Surrogate-model predictions

hexagonal LaGa2 (10-12) on an antifluorite Ir2P (100) substrate / estimated r2SCAN+rVV10 / work of separation W_sep: 3.89 J m-2
Im-3m Li(111) on P-3m1 Mg3Sb2(10-11) / estimated r2SCAN+rVV10 (remark: this method failed a lab check: work of separation) / work of separation W_sep: 1.08 J m-2
monoclinic Pb2O3 (10-1) on a cubic TiCoSb (110) substrate / estimated r2SCAN+rVV10 / work of separation W_sep: 3.68 J m-2
SiO2 (110) [I-42d] on a tetragonal BaWO4 (101) substrate / estimated r2SCAN+rVV10 / work of separation W_sep: 1.39 J m-2
tetragonal Ta2B (101) on a hexagonal LaZn5 (0001) substrate / estimated r2SCAN+rVV10 / work of separation W_sep: 3.56 J m-2
monoclinic Ta2Se3 (10-1) on a cubic Rb2Se (110) substrate / estimated r2SCAN+rVV10 (remark: this method failed a lab check: work of separation) / work of separation W_sep: 0.41 J m-2
Pm-3m SmRh(110) on P-6m2 TaN(10-11) / estimated r2SCAN+rVV10 / work of separation W_sep: 3.5 J m-2
rhombohedral NaTmS2 (10-14) on a tetragonal Si3Ge (110) [diamond structure (100)] substrate / estimated r2SCAN+rVV10 / work of separation W_sep: 1.12 J m-2
fcc Al (110) on a tetragonal CaHCl (001) substrate / estimated r2SCAN+rVV10 (remark: this method failed a lab check: work of separation) / work of separation W_sep: 0.23 J m-2
oP10-CrB4 (101) on a cubic ScPt (111) substrate / estimated r2SCAN+rVV10 / work of separation W_sep: 2.83 J m-2
Pm-3m NbIr3(100) on Pnma NaMgF3(010) / estimated r2SCAN+rVV10 (remark: this method failed a lab check: work of separation) / work of separation W_sep: 1.37 J m-2
PtSi (210) covered by Mg (0001) / estimated r2SCAN+rVV10 (remark: this method has passed no lab check, and failed one on pairs that react) / work of separation W_sep: 2.23 J m-2
P6222 NbSi2(0001) on P-3m1 CaZn2P2(0001) / estimated r2SCAN+rVV10 (remark: this method failed a lab check: work of separation) / work of separation W_sep: 1.68 J m-2
cubic NaBr (110) on an orthorhombic BaTiO3 (100) substrate / estimated r2SCAN+rVV10 / work of separation W_sep: 0.8 J m-2
P6/mmm CoSn(0001) on P63/mmc Ti3SiC2(0001) / estimated r2SCAN+rVV10 / work of separation W_sep: 4.72 J m-2
tetragonal GeO2 (101) on an orthorhombic GeS (100) substrate / estimated r2SCAN+rVV10 / work of separation W_sep: 0.35 J m-2